# Surrogate-model predictions for real and hypothetical materials

* HfSc2O5 (Cmc21, No. 36), at 300 K: ML-DFT-r2SCAN constant-volume heat capacity 2.35 MJ/(m³ K)
* CaBaF4 (P4/mmm, No. 123), at 300 K: ML-DFT-r2SCAN constant-volume heat capacity 2.29 MJ/(m³ K)
* Sr3AsN (Pm-3m), at 300 K: ML-r2SCAN+rVV10 constant-volume heat capacity 1.49 MJ/(m³ K)
* ZnSrBaAs2 (Cmc21, No. 36), at 300 K: ML-r2SCAN+rVV10 constant-volume heat capacity 1.41 MJ/(m³ K)
* Zn2O3H3Br (P21/m, No. 11), at 300 K: ML-r2SCAN+rVV10 constant-volume heat capacity 2.24 MJ/(m³ K)
* K2GeTeO6 (P21/c, No. 14), at 300 K: ML-DFT-r2SCAN constant-volume heat capacity 2.47 MJ/(m³ K)
* Sn2Fe2P4O11 (P21/c, No. 14), at 300 K: ML-DFT-r2SCAN constant-volume heat capacity 2.02 MJ/(m³ K)
* LaRbGeS4 (P21, No. 4), at 300 K: ML-r2SCAN+rVV10 constant-volume heat capacity 1.40 MJ/(m³ K)